Estimates, from a fitted model

ML-estimated average volume per atom [Å³]
Ba3CoNiO6 is 15.07
Cs3PrP2O8 is 18.06
Fe3H6AsPbSeO14 is 10.40
YbSiCu2 is 15.93
Yb6TeO12 is 12.69
Cs2Si(IBr2)2 is 38.2
Li5In2 is 18.70
Eu2BrN (R-3m, No. 166) is 24.4
AgCuHSO5 is 11.27
NaHC4O4F2 is 11.77
Ba3Na2Si6O16 is 14.60
BaPr2Co2O7 (P4_2/mnm, No. 136) is 12.83
YbY2BrO4 is 16.11
AlTe3H8NCl3 is 18.60
B4In2O10Sr is 10.82
Tl(NiO)2 is 14.01
Ba2Gd(CrO3)2Cl is 15.57
Cr3Au7ClO13 is 15.62
Ag2Te5 is 28.5
RuSe7O2 is 22.9
NaLi6CBrN2O2 is 13.02
H3C5O2Cl2 (P2_1, No. 4) is 13.16
BaTiF5 is 14.53
YInPd2 is 19.04